According to ML-DFT (r2SCAN), triclinic Ga$_3$Mg$_8$(0 1 0) (P$\bar{1}$, triclinic) has a WF of 3.73 eV.
At the ML-r2SCAN+U level, triclinic La$_{12}$Rh$_{11}$S$_{36}$ (P$\bar{1}$, triclinic) shows a formation energy per atom of -1.55 eV per atom.
According to ML-r2SCAN+rVV10, tetragonal Cl$_4$Pa (I4$_1$/amd, tetragonal) has an effective mass of electrons of 13.8 m_e.
At the ML-r2SCAN+rVV10 level, a-P$_{15}$Se$_{70}$S$_{15}$ (at.%) (remark: a learned potential made the glass) shows a ρ of 3.62 g/cm^3.
According to ML-DFT (r2SCAN), Rb3(NH3)4I3 (I-43d) has a hole effective mass m$_p$* of 5.1 m_e.
According to ML-DFT (r2SCAN), the Ge–Nb antisite pair in tetragonal Ge$_2$NbSc$_2$ (P4/mbm, tetragonal) (charge: 0) has a formation energy of a close antisite pair of 2.76 eV.
At the ML-DFT (r2SCAN) level, trigonal Ga$_4$Pt(10$\bar{1}$0) (P3$_1$21, trigonal) shows a surface energy σ of 0.87 J/m^2.
According to ML-r2SCAN+rVV10, hexagonal BN (0001) on a trigonal MgO$_2$H$_2$ (0001) substrate (remark: this method failed a lab check) has a work of separation of 0.32 J/m^2.